Surrogate-model predictions

When K at a site normally held by Al as a nearest neighbour of W substituting for Al in sapphire (Al2O3) is calculated with ML-HSE06 (remark: shallow levels aren't counted), the transition level above valence band (0/-1) is 4.31 eV.